Estimates, from a fitted model

# ML-estimated band gap [eV]; ML-estimated Debye temperature θ_D [kelvin]
La8Sb1.9As0.1S15, 2.23 270
NaLiTe0.95S0.05, 2.95 250
Ca₅Ta₂O₉F₂, 4.84 450
NbGaSeO6, 3.85 370
Ti₄GaO₈, 0.62 620
Ag₂Ga₀.₈In₀.₂ScTe₄ (space group I4̄), 1.20 160
Cs3As1.91Bi0.09Cl9, 3.00 160
Na₄Al₄Ge₁₉, 0.77 280
Hg4N2I3, 1.79 110
Zn0.9Ni0.1O, 3.28 420
Cd3(AsS4)2, 2.43 220
KInGe₂O₆, 4.21 400
CuGaS0.53Se1.47, 1.89 280
Ag₂PI₃O₁₁, 3.23 210
InCuSe₀.₃₄S₁.₆₆, 1.34 260
Ag₃.₇Ba₆Sn₃.₃S₁₆, 2.22 230
SrCu₂As₂O₈, 2.62 340
Mn₀.₂Zn₀.₈Co₂O₄, 1.74 530
Zn₀.₉₉Ga₀.₀₁S (space group F4̄3m), 3.64 340
Mg2Si0.98Ge0.02O4, 8.20 770
KIn₅Hg₄Se₁₂, 1.47 150
Al0.64In0.13Mn0.0345Ga0.1955N, 3.66 690
Hf₂Ge₃Se₁₀, 1.31 200
CsV0.95Cr0.05I3, 2.11 120